Estimated by a model fitted to DFT

{"compound": "P63/mmc NiSb (10-10) grown on Imma BaAg2 (121)", "method": "ML-predicted r2SCAN+rVV10", "work of separation (WoS) [J m-2]": 1.47}
{"compound": "Pm-3m ZrRh3 (110) grown on Cmcm SnSe (010)", "method": "ML-predicted r2SCAN+rVV10", "remark": "this method failed a lab check: work of separation", "work of separation (WoS) [J m-2]": 2.45}